1. amorphous Bi68Zr32 oxide: ML-r²SCAN+rVV10 (remark: a learned potential made the glass) mass density 7.53 g/cm3
2. ZnO–In2O3–SnO2 glass (83.2 mol% ZnO, 8.1 mol% In2O3, 8.6 mol% SnO2): ML-r²SCAN+rVV10 (remark: a learned potential made the glass) mass density 5.96 g/cm3
3. Ag9Ge17Sb13Te61 glass (at.%): ML-r²SCAN+rVV10 (remark: a learned potential made the glass) mass density 5.97 g/cm3
4. (Al2O3)0.645(In2O3)0.173(SnO2)0.182 glass: ML-r²SCAN+rVV10 (remark: a learned potential made the glass) mass density 4.41 g/cm3
5. (Ta2O5)0.307(TiO2)0.497(GeO2)0.196 glass: ML-r²SCAN+rVV10 (remark: a learned potential made the glass) mass density 5.88 g/cm3
6. (SiO2)0.518(B2O3)0.176(TiO2)0.212(ZnO)0.094 glass: ML-r²SCAN+rVV10 (remark: a learned potential made the glass) mass density 2.51 g/cm3
7. (SiO2)0.638(CaO)0.191(B2O3)0.064(SrO)0.106 glass: ML-r²SCAN+rVV10 (remark: a learned potential made the glass) mass density 2.69 g/cm3
8. amorphous Sc84Zn16: ML-DFT-r2SCAN (remark: a learned potential made the glass) mass density 3.55 g/cm3
9. (P2O5)0.51(Ga2O3)0.38(In2O3)0.11 glass: ML-r²SCAN+rVV10 (remark: a learned potential made the glass) mass density 3.58 g/cm3
10. (ZrO2)0.754(Nb2O5)0.143(HfO2)0.103 glass: ML-r²SCAN+rVV10 (remark: a learned potential made the glass) mass density 5.67 g/cm3
11. (Nb2O5)0.389(HfO2)0.611 glass: ML-r²SCAN+rVV10 (remark: a learned potential made the glass) mass density 6.25 g/cm3
12. (SnO2)0.364(In2O3)0.182(ZnO)0.338(Ga2O3)0.117 glass: ML-r²SCAN+rVV10 (remark: a learned potential made the glass) mass density 6.28 g/cm3
13. amorphous Si70Ta22Fe8 oxynitride with 9% N: ML-r²SCAN+rVV10 (remark: a learned potential made the glass) mass density 3.79 g/cm3
14. amorphous B79Na13Al8 oxide: ML-r²SCAN+rVV10 (remark: a learned potential made the glass) mass density 2.07 g/cm3
15. (La2O3)0.369(ZrO2)0.462(Al2O3)0.169 glass: ML-r²SCAN+rVV10 (remark: a learned potential made the glass) mass density 5.49 g/cm3
16. Ga27As13Te11Se49 glass (at.%): ML-r²SCAN+rVV10 (remark: a learned potential made the glass) mass density 4.77 g/cm3